Calculated results with some random noise added

m-HfO2, S on O's site next to Y on Hf's site by approximate HSE06 (remark: the host may rearrange around S_O–Y_Hf(+5); S_O–Y_Hf(+5) may not be converged; a level of S_O–Y_Hf may be missing) => (+5/+3) level measured from the valence band maximum 1.85 eV